Bi1 Dy1 Te3 (space group R3m, rhombohedral), at 300 K / ML-r2SCAN+rVV10 / phonon thermal conductivity of the isotopically pure crystal: 2.19 W/mK
As2 Ca1 (space group Pna21, orthorhombic) / ML-r2SCAN / shear modulus μ: 16.9 GPa
Be3 Co4 Ge1 Ni1 Si1 (space group R3m, rhombohedral) / ML-r2SCAN / shear modulus μ: 124 GPa
C14H6Rb2N2O10U (space group P-1, triclinic) / ML-HSE06 / estimated band-gap energy: 3.87 eV